Estimated by a model fitted to DFT

Q: What does estimated HSE06 give for diffusion of interstitial F in zinc-blende GaP (q = +1)?
A: The migration barrier is 1.96 eV.